Estimated by a model fitted to DFT

ML-predicted r2SCAN+rVV10 gives LiF(100) [Fm-3m] deposited on Ba2HfS4(101) [I4/mmm] a work of separation of 0.3 J/m².